Estimates, from a fitted model

Columns: ML-estimated electron affinity [eV]; ML-estimated volume per atom [Å^3]; ML-estimated fundamental gap [electron-volts]; ML-estimated thermal conductivity κ [W/(m K)]
Te0.96Se0.04 | 4.7, 34, 0.36, 1.35
GeH5CI3As2 | 3.9, 22, 1.54, 1.37
BaAg0.1Cu1.9GeSe4 | 3.7, 25, 1.88, 0.70
Ga5Cd4RbO12 | 4.1, 13.4, 2.85, 4.40
Zn0.8Sn1.2N2 | 4.7, 13.6, 1.41, 20.0
Ba4Sb2Ag6Ge3Se16 | 3.7, 27, 1.72, 0.360
Hg1.19Pb0.81N2 | 4.2, 17.8, 0.71, 4.30
Sc2Se3 | 4.1, 24, 1.52, 2.88
GeAl | 3.9, 20, 0.75, 10.3
Li3KP4Si2 | 2.4, 19.5, 2.21, 3.70
Eu2Ge2O7 | 4.2, 13.5, 3.47, 4.37
ZnSrC4S4N4 | 2.3, 19.8, 4.42, 1.83
Zn0.7Sn1.3N2 | 4.5, 13.5, 1.39, 17.9
SnF5CI1.95Br1.05Sb2 | 3.7, 25, 2.48, 0.65
Sn3BaS7 | 4.1, 25, 2.19, 0.82
Ca0.66Zn0.34Se | 2.7, 25, 2.86, 1.54